Estimates for ideal, clean interfaces

crystal, functional, remark, work of separation W_sep [J/m2]
ditantalum boride (001) (I4/mcm)/platinum (100) (Fm3̄m) interface, ML-predicted r2SCAN+rVV10, -, 6.7
Ni₃Sn₄ (001) (C2/m)/LaGa₂ (101̄2) (P6/mmm) interface, ML-predicted r2SCAN+rVV10, -, 1.9
Ca₃AsN (110) (Pnma)/rubidium hexachloroplatinate (111) (Fm3̄m) interface, ML-predicted r2SCAN+rVV10, -, 1.2
F-43m GaP(111)A on P-3m1 CaZn2P2(0001), ML-predicted r2SCAN+rVV10, -, 1.1
Sr₂Ru₃O₁₀ (100) (C2/m)/dihafnium silicide (101) (I4/mcm) interface, ML-predicted r2SCAN+rVV10, -, 3.4
lead (111) in contact with zinc fluoride (100) (rutile type), ML-predicted r2SCAN+rVV10, "this method has passed no lab check, and failed one on pairs that react", 0.4
trivanadium silicide (111) (Pm3̄n)/Co₂FeAl (111) (Fm3̄m) interface, ML-predicted r2SCAN+rVV10, -, 5.4
Pm-3m MgAu(110) on P42/m La2Pd2O5(100), ML-predicted r2SCAN+rVV10, this method failed a lab check: work of separation, 1.2
Ba₃SnO (111) (Pm3̄m)/neodymium oxide (0001) (P3̄m1) interface, ML-predicted r2SCAN+rVV10, this method failed a lab check: work of separation, 1.2
Pnma TiSi(110) on I41/a CaZnF4(001), ML-predicted r2SCAN+rVV10, this method failed a lab check: work of separation, 1
YPt₂ (100) (Fd3̄m)/potassium (100) (Im3̄m) interface, ML-predicted r2SCAN+rVV10, -, 1.3
Cmcm MgTi2O5(001) on R-3c MgCO3(10-14), ML-predicted r2SCAN+rVV10, -, 0.9